| Compound | Space group | System | Functional | Remark | Result |
|---|---|---|---|---|---|
| amorphous In52Ir26Al13Ge9 oxide | - | - | ML-r²SCAN+rVV10 | a learned potential made the glass | Young modulus 102 GPa |
| Rh(001)/ScPO4(100) interface | - | - | ML-r²SCAN+rVV10 with HSE06 band edges | - | n-SBH 2.53 eV |
| Pd3Sn on AlGaN2(0001) | - | - | ML-r²SCAN with HSE06 band edges | this method failed a lab check | n-SBH 1.90 eV |
| Mg2W3O8 | R3m | (01-18) surface | ML-RPBE | - | ΔE_ads(CO) at the RPBE level -0.97 eV |
| CaY2F8 | No. 12 | neutral missing F atom (v_F), fluorine-rich environment | ML-DFT-r2SCAN | - | defect formation energy 6.70 eV |
| YAu contact to β-Ga2O3(010) | - | - | ML-r²SCAN with HSE06 band edges | this method failed a lab check | n-SBH 0.05 eV |
| NbZn3 contact to ZnO(000-1) | - | - | ML-DFT-r2SCAN | - | interfacial energy γ 0.97 J m⁻² |
| Ba3Mn5Co2Pd3Pt6 | No. 12 | (010) surface plane | ML-RPBE | - | adsorption energy of atomic chlorine at the GGA-RPBE level -1.87 eV |
| Zn3Cd3Si6Ag6P34 | No. 82 | - | ML-DFT-r2SCAN | - | shear modulus 43.0 GPa |
| junction between In0.1875Al0.1875Ga0.625As0.5Sb0.5 and In0.9375Ga0.0625As0.1875P0.8125, (001) orientation, at the in-plane lattice constant of AlAs | - | - | ML-HSE06 + spin-orbit coupling | this method failed a lab check | conduction band lineup (In0.9375Ga0.0625As0.1875P0.8125 measured from In0.1875Al0.1875Ga0.625As0.5Sb0.5) -0.42 eV |
| LiEuCu2F8 | I422 | at 300 K | ML-DFT-r2SCAN | - | isotopically pure lattice thermal conductivity 2.42 W/(m K) |
| RbMnF3(111) grown on CaTiO3(001) | - | - | ML-r²SCAN+rVV10 | this method failed a lab check | work of separation per unit area 1.27 J m⁻² |
| LaAgMo2O8 | P-3m1 | (11-20) surface | ML-DFT-r2SCAN | - | surface energy σ 0.34 J m⁻² |
| stack with a mixed oxide of holmium (75%) and aluminum (25%) between amorphous SiO2 and amorphous HfO2 | - | - | ML-DFT-r2SCAN | a learned potential made the glass; this method failed a lab check; the HfO2 is largely crystalline | threshold-voltage change (ΔVTH) -0.263 V |
| Mg3Te2S | Imm2 | - | ML-r²SCAN+rVV10 | - | shear modulus 15.4 GPa |
| La2NiPdO6 | P21/c | - | ML-r²SCAN+U | - | hole effective mass mp* 2.06 m0 |